Surrogate-model predictions

cubic PdGa(111)/hexagonal Ti₃Al(0001)
functional: surrogate r²SCAN+rVV10
interface separation energy: 3.6 J/m^2